# Output of a DFT surrogate for real and hypothetical materials

We ran ML-r2SCAN meta-GGA on Mg3Mo5 (No. 44) and found that its incompressibility is 122 GPa.
We ran ML-r2SCAN meta-GGA on Hf3Nb2Ge3 (No. 193) and found that its incompressibility is 160 GPa.